# ML estimates for known or invented materials (not first-principles results)

[ML-r2SCAN with HSE06's shift] amorphous 50.9SiO₂·21.2P₂O₅·27.9ZrO₂ (remark: a learned potential made the glass; this method failed a lab check): estimated E_Tauc = 5.95 eV
[ML-r2SCAN] F4 Ge1 Se1 Sr1 (No. 57): average electron effective mass = 0.51 m₀